{"compound": "In0.4375Ga0.5625As/AlSb interface, strained to AlAs0.625Sb0.375 (110)", "method": "ML-HSE06+SOC", "remark": "this method failed a lab check", "conduction band offset Ec(AlSb) − Ec(In0.4375Ga0.5625As) [eV]": 0.66}
{"compound": "ZnSe0.625Te0.375/InP interface, strained to In0.8125Ga0.1875As (001)", "method": "ML-HSE06+SOC", "remark": "this method failed a lab check", "conduction band offset Ec(InP) − Ec(ZnSe0.625Te0.375) [eV]": -0.48}
{"compound": "AlSb/In0.4375Al0.5625Sb interface, strained to In0.25Al0.75Sb (001)", "method": "ML-HSE06+SOC", "remark": "this method failed a lab check", "conduction band offset Ec(In0.4375Al0.5625Sb) − Ec(AlSb) [eV]": -0.04}
{"compound": "Al0.375Ga0.625P/GaP interface, strained to GaAs (001)", "method": "ML-HSE06+SOC", "remark": "this method failed a lab check", "conduction band offset Ec(GaP) − Ec(Al0.375Ga0.625P) [eV]": 0.07}
{"compound": "GaSb/In0.75Al0.25P interface, strained to In0.0625Al0.9375P (001)", "method": "ML-HSE06+SOC", "remark": "this method failed a lab check", "conduction band offset Ec(In0.75Al0.25P) − Ec(GaSb) [eV]": 0.12}
{"compound": "Si0.96875Ge0.03125/ZnS0.375Se0.625 on Ge(110)", "method": "ML-HSE06+SOC", "remark": "this method failed a lab check", "conduction band offset Ec(ZnS0.375Se0.625) − Ec(Si0.96875Ge0.03125) [eV]": 0.25}
{"compound": "In0.25Al0.75As/AlAs on Ge(110)", "method": "ML-HSE06+SOC", "remark": "this method failed a lab check", "conduction band offset Ec(AlAs) − Ec(In0.25Al0.75As) [eV]": -0.01}
{"compound": "In0.3125Ga0.6875As/Al0.75Ga0.25As0.4375Sb0.5625 on InP(001)", "method": "ML-HSE06+SOC", "remark": "this method failed a lab check", "conduction band offset Ec(Al0.75Ga0.25As0.4375Sb0.5625) − Ec(In0.3125Ga0.6875As) [eV]": 0.96}
{"compound": "Hg0.3125Mg0.6875Se0.1875Te0.8125/Hg0.625Zn0.375Te on Cd0.375Mg0.625Te(110)", "method": "ML-HSE06+SOC", "remark": "this method failed a lab check", "conduction band offset Ec(Hg0.625Zn0.375Te) − Ec(Hg0.3125Mg0.6875Se0.1875Te0.8125) [eV]": -0.58}
{"compound": "In0.25Ga0.75As0.4375P0.5625/Si0.3125Ge0.625Sn0.0625 on AlAs0.75P0.25(001)", "method": "ML-HSE06+SOC", "remark": "this method failed a lab check", "conduction band offset Ec(Si0.3125Ge0.625Sn0.0625) − Ec(In0.25Ga0.75As0.4375P0.5625) [eV]": -0.11}
{"compound": "In0.1875Al0.75Ga0.0625As/In0.625Ga0.375P interface, strained to GaAs (110)", "method": "ML-HSE06+SOC", "remark": "this method failed a lab check", "conduction band offset Ec(In0.625Ga0.375P) − Ec(In0.1875Al0.75Ga0.0625As) [eV]": -0.09}
{"compound": "GaAs0.25Sb0.75/AlAs0.8125Sb0.1875 on CdSe0.875Te0.125(001)", "method": "ML-HSE06+SOC", "remark": "this method failed a lab check", "conduction band offset Ec(AlAs0.8125Sb0.1875) − Ec(GaAs0.25Sb0.75) [eV]": 0.20}
{"compound": "Zn0.4375Mg0.5625Se0.4375Te0.5625/GaSb interface, strained to InAs (001)", "method": "ML-HSE06+SOC", "remark": "this method failed a lab check", "conduction band offset Ec(GaSb) − Ec(Zn0.4375Mg0.5625Se0.4375Te0.5625) [eV]": -0.33}
{"compound": "AlAs0.25P0.75/In0.1875Al0.8125As0.625Sb0.375 interface, strained to GaP0.25Sb0.75 (001)", "method": "ML-HSE06+SOC", "remark": "this method failed a lab check", "conduction band offset Ec(In0.1875Al0.8125As0.625Sb0.375) − Ec(AlAs0.25P0.75) [eV]": 0.68}
{"compound": "In0.0625Ga0.9375As0.8125Sb0.1875/ZnSe interface, strained to InP (001)", "method": "ML-HSE06+SOC", "remark": "this method failed a lab check", "conduction band offset Ec(ZnSe) − Ec(In0.0625Ga0.9375As0.8125Sb0.1875) [eV]": 0.36}
{"compound": "GaSb/In0.25Al0.75As0.75Sb0.25 interface, strained to InAs (001)", "method": "ML-HSE06+SOC", "remark": "this method failed a lab check", "conduction band offset Ec(In0.25Al0.75As0.75Sb0.25) − Ec(GaSb) [eV]": 0.04}